Machine-learning estimates, not calculations

When the Re_Al substitutional defect next to the Al monovacancy in wurtzite AlN is calculated with ML-predicted HSE06, the pair binding energy (Re_Al(+2) + v_Al(-1) → Re_Al–v_Al(+1)) is 2.12 eV. We ran surrogate HSE06 on Sb on Zn's site next to a vacancy of Zn in wurtzite ZnO and found that its pair binding energy for a Fermi level at the conduction band's bottom is 1.34 eV. We ran ML-HSE06 on the first-neighbour pair formed by an extra N atom between lattice sites and one F atom in place of a host N atom in wurtzite GaN (P63mc) and found that its fixed-charge binding energy (q = +2) is 0.75 eV. When the nearest-neighbour pair of a single Be interstitial and In occupying one Cd site in cubic CdTe is calculated with surrogate HSE06, the complex binding energy for total charge +1 is 0.2 eV.